Approximate values from a learned model for materials that may not exist.

ML-r²SCAN+rVV10 with HSE06 band edges run on Cd(0001)/scheelite-type SrMoO₄(112) stack finished: electron barrier = 0.90 eV
ML-r²SCAN+rVV10 with HSE06 band edges run on Fe(110) on C(111) (diamond structure) finished: electron barrier = 3.90 eV
ML-r²SCAN+rVV10 with HSE06 band edges run on CoSi₂(110)/CdTe(110) Schottky contact (remark: this method failed a lab check) finished: electron barrier = 0.18 eV
ML-r2SCAN meta-GGA run on amorphous Zn–Al–W–O (20.1 at.% Zn, 16 at.% Al, 4.9 at.% W and 58.9 at.% O) (remark: a learned potential made the glass) finished: static dielectric constant = 11.3
ML-r²SCAN+rVV10 run on triclinic Si₃H₃N₇O₃ (P1̄) finished: hole mass = 5.0 m_e
ML-r²SCAN on a learned potential's paths run on orthorhombic ReMn₄ (Pnnm), Mn vacancy (V_Mn) diffusion, path: the easiest finished: migration barrier = 0.81 eV
ML-r2SCAN meta-GGA run on BeTe (P63mc), (10-10) surface finished: ionization potential = 5.45 eV
ML-r2SCAN meta-GGA run on rhombohedral Sr₆LaGa(BO₃)₆ (R3̄) finished: mean lattice thermal conductivity with one isotope of each element at 300 K by the Boltzmann equation in r2SCAN = 1.87 W/(m K)